According to ML-r²SCAN+rVV10, In12GeSi12Se35 in Cm, No. 8 has a shear modulus of 16 GPa.